These calculated values have been blurred a little, so none is exact

| crystal | space group | case | functional | remark | result |
|---|---|---|---|---|---|
| HZO (HfZrO4) | Pc | substitutional Al on the Hf site paired with substitutional W on the Hf site, atomically ordered alloy | approximate HSE06 hybrid DFT | - | Eb (positive if bound) for (Al_Hf-W_Hf)^-2 from Al_Hf^-1 + W_Hf^-1 -0.07 eV |
| cubic gallium arsenide | - | substitutional Cu on the Ga site paired with the H interstitial | approximate HSE06 hybrid DFT | - | Eb (positive if bound) for Fermi energy at mid-gap 1.17 eV |
| CuAu-I ordered InGaAs2 | P-4m2 | substitutional Si on the Ga site paired with an In-site vacancy, atomically ordered alloy | approximate HSE06 hybrid DFT | Si_Ga–v_In(-1) can rearrange into a lower defect; Si_Ga–v_In can rearrange into a lower defect; v_In can rearrange into a lower defect | Eb (positive if bound) for (Si_Ga-V_In)^-1 from Si_Ga^+1 + V_In^-2 0.66 eV |
| HfO2 | Pca21 | C on O's site next to F on O's site | approximate HSE06 hybrid DFT | - | Eb (positive if bound) for (C_O-F_O)^+4 from C_O^+3 + F_O^+1 -0.18 eV |
| rhombohedral perovskite lanthanum aluminate | - | substitutional Sr on the La site paired with a La-site vacancy | approximate HSE06 hybrid DFT | - | Eb (positive if bound) for (Sr_La-V_La)^-3 from Sr_La^-1 + V_La^-2 -0.28 eV |
| diamond cubic silicon | Fd-3m | C substitutional paired with the Cu interstitial | approximate HSE06 hybrid DFT | - | Eb (positive if bound) for (C_Si-Cu_i)^+1 from C_Si^0 + Cu_i^+1 0.22 eV |
| quartz (silica) | P3_221 | substitutional B on the Si site paired with substitutional C on the O site | approximate HSE06 hybrid DFT | B_Si–C_O(+3) may not be converged; the host may rearrange around B_Si–C_O(+3) | Eb (positive if bound) for Fermi energy at the valence band edge 5.89 eV |
| InGaZnO4 | P2/m | Sn on In's site next to a vacancy of In, an ordered alloy | approximate HSE06 hybrid DFT | Sn_In–v_In(+2) can rearrange into a lower defect; the host may rearrange around Sn_In–v_In(+2); a lower state of Sn_In–v_In(+2) may be missing; the host may rearrange around v_In(0) | Eb (positive if bound) for (Sn_In-V_In)^+2 from Sn_In^+1 + V_In^0 + h⁺ 0.49 eV |
| hexagonal La2O3 | P-3m1 | Y on La's site next to a vacancy of La | approximate HSE06 hybrid DFT | a level of Y_La(-1) may be missing | Eb (positive if bound) for Fermi energy at the conduction band edge 0.21 eV |
| β-silicon nitride | P6_3/m | substitutional C on the N site paired with substitutional C on the Si site | approximate HSE06 hybrid DFT | - | Eb (positive if bound) for neutral pair from neutral constituents 1.08 eV |
| beta-Ga2O3 | C2/m | Cl on O's site next to Ti on Ga's site | approximate HSE06 hybrid DFT | - | Eb (positive if bound) for (Cl_O-Ti_Ga)^+2 from Cl_O^+1 + Ti_Ga^+1 -0.44 eV |
| 2H-aluminum nitride | - | substitutional Hf on the Al site paired with substitutional Sc on the Al site | approximate HSE06 hybrid DFT | - | Eb (positive if bound) for (Hf_Al-Sc_Al)^+1 from Hf_Al^+1 + Sc_Al^0 -0.44 eV |
| diamond-cubic Ge | Fd-3m | S on Ge's site next to Sb on Ge's site | approximate HSE06 hybrid DFT | - | Eb (positive if bound) for (S_Ge-Sb_Ge)^+1 from S_Ge^0 + Sb_Ge^+1 1.06 eV |
| hafnium silicate (HfSiO4) | I4_1/amd | substitutional P on the Si site paired with a Si-on-Hf antisite defect | approximate HSE06 hybrid DFT | - | Eb (positive if bound) for (P_Si-Si_Hf)^+1 from P_Si^+1 + Si_Hf^0 0.66 eV |
| Cu2O | Pn-3m | Mg on Cu's site next to Mg on Cu's site | approximate HSE06 hybrid DFT | the host may rearrange around Mg_Cu–Mg_Cu(0) | Eb (positive if bound) for (Mg_Cu-Mg_Cu)^0 from Mg_Cu^0 + Mg_Cu^0 1.47 eV |
| cubic yttrium oxide | Ia-3 | substitutional F on the O site paired with an O-site vacancy | approximate HSE06 hybrid DFT | - | Eb (positive if bound) for (F_O-V_O)^+1 from F_O^+1 + V_O^0 0.31 eV |
| rock-salt magnesium oxide | - | magnesium–oxygen divacancy | approximate HSE06 hybrid DFT | - | Eb (positive if bound) for (V_Mg-V_O)^-1 from V_Mg^-2 + V_O^+1 1.36 eV |
| tetragonal strontium titanate | I4/mcm | substitutional Sc on the Ti site paired with the H interstitial | approximate HSE06 hybrid DFT | sensitive to the host's soft mode; the perfect host can distort, which the reference lacks | Eb (positive if bound) for (Sc_Ti-H_i)^0 from Sc_Ti^-1 + H_i^+1 0.01 eV |
| zinc-blende InP | F-43m | P on In's site next to Sn on In's site | approximate HSE06 hybrid DFT | - | Eb (positive if bound) for (P_In-Sn_In)^+1 from P_In^0 + Sn_In^+1 0.48 eV |
| tetragonal rutile tin dioxide | - | substitutional In on the Sn site paired with substitutional Sb on the Sn site | approximate HSE06 hybrid DFT | - | Eb (positive if bound) for Fermi energy at mid-gap 0.54 eV |
| beta-silicon carbide | - | substitutional Al on the Si site paired with substitutional P on the Si site | approximate HSE06 hybrid DFT | - | Eb (positive if bound) for (Al_Si-P_Si)^0 from Al_Si^-1 + P_Si^+1 0.68 eV |
| wurtzite GaN | P63mc | Be on Ga's site next to P on N's site | approximate HSE06 hybrid DFT | Be_Ga–P_N can rearrange into a lower defect | Eb (positive if bound) for (Be_Ga-P_N)^-1 from Be_Ga^-1 + P_N^0 0.17 eV |
| α-alumina | - | substitutional C on the O site paired with substitutional Hf on the Al site | approximate HSE06 hybrid DFT | C_O–Hf_Al(+4) may not be converged; the host may rearrange around C_O–Hf_Al(+4) | Eb (positive if bound) for (C_O-Hf_Al)^+4 from C_O^+3 + Hf_Al^+1 -1.29 eV |